Predictions of a model fitted to DFT for known or invented materials.

ML-DFT (r2SCAN) run on crystalline Tc₃Zr on top of HfO₂, interfacial oxygen 4.5 nm⁻² (remark: a learned potential made the glass; this method failed a lab check) finished: effective workfunction Φ_eff = 4.20 eV
ML-hybrid DFT (HSE06) run on Ca₅SeS₄ (C2/m), substitutional F on the S site (remark: further charges may be stable) finished: donor level (+/0) above E_v = 3.22 eV
ML-HSE06 + SOC run on interface of Hg₀.₃₇₅Zn₀.₆₂₅S with InAs₀.₅₆₂₅P₀.₄₃₇₅ grown on InP(001) (remark: this method failed a lab check) finished: barrier height for holes going from Hg₀.₃₇₅Zn₀.₆₂₅S to InAs₀.₅₆₂₅P₀.₄₃₇₅ = -0.69 eV
ML-DFT (r2SCAN) run on Sr₂TaO₃N (Cmcm) finished: predicted E_gap = 1.27 eV
ML-r2SCAN+U on a learned potential's paths run on Rb₃MnF₇ (P4/mbm), vacancy-mediated F self-diffusion, ion charge: -1, path: the easiest finished: migration energy barrier = 0.27 eV
ML-DFT (r2SCAN) run on Co₂CuGe₃ (C2/m) finished: predicted E_gap = 0.00 eV
ML-hybrid DFT (HSE06) run on SrMg₂Se₃ (P3̄m1), missing Se atom (remark: further charges may be stable) finished: donor level (+/0) above E_v = 2.35 eV
an ML model of a dielectric-dependent hybrid + SOC run on interface of LaGa₀.₇₅Lu₀.₂₅O₃ with YInO₃ grown on KTaO₃(001) (remark: this method failed a lab check) finished: barrier height for electrons going from LaGa₀.₇₅Lu₀.₂₅O₃ to YInO₃ = -1.28 eV
ML-HSE06 + SOC run on ZnSe/Al0.875Ga0.125As0.875P0.125 on GaAs(001) (remark: this method failed a lab check) finished: barrier height for electrons going from ZnSe to Al₀.₈₇₅Ga₀.₁₂₅As₀.₈₇₅P₀.₁₂₅ = 0.13 eV
ML-DFT (r2SCAN) run on Ni₃Ge (Fm3̄m), (211) facet finished: surface energy γ = 1.90 J/m^2
ML-DFT (r2SCAN) run on crystalline W₃Ag on top of SiO₂ (remark: a learned potential made the glass; this method failed a lab check) finished: effective workfunction Φ_eff = 4.21 eV
ML-DFT (r2SCAN) run on Ca₂SiGeN₄ (Immm), at 300 K finished: lattice contribution to thermal conductivity in the isotopically pure limit = 7.6 W/(m·K)